Machine-learning estimates, not calculations

α-Al2O3, C on Al's site next to Cd on Al's site
functional: ML-estimated HSE06
remark: shallow levels aren't counted
-1/-2 transition level relative to the CBM (downward): 2.72 eV

wurtzite GaN in P63mc, Y-on-Ga substitution directly beside a single Ga vacancy
functional: surrogate HSE06
remark: shallow levels aren't counted
thermodynamic charge transition level (-1/-2) from the valence band: 1.8 eV

monoclinic HfO2, nearest-neighbour configuration of the O_i defect and one Fe atom in place of a host Hf atom
functional: ML-predicted HSE06
binding energy (positive if they attract) (between neutral defects): 0.71 eV

4H-SiC, C_Si substitutional defect directly beside the W_C substitutional defect
functional: ML-predicted HSE06
binding energy, neutral complex from neutral partners: 2.22 eV

monoclinic ZrO2 in P21/c, Ni_i interstitial beside an extra, interstitial H atom
functional: ML-estimated HSE06
remark: shallow levels aren't counted
energy of the +1/-1 transition above the valence band top: 3.94 eV

diamond cubic Si, Cl_i defect directly beside Pd on the Si sublattice
functional: estimated HSE06
fixed-charge binding energy (q = +1): 0.98 eV

Ga2O3, H(i) with charge -1, β-phase
functional: ML-predicted r2SCAN
hopping barrier for long-range diffusion: 0.96 eV

w-AlN, Sn on Al's site next to a vacancy of N
functional: surrogate HSE06
energy released by the reaction Sn_Al(-1) + v_N(0) → Sn_Al–v_N(-1): 2.95 eV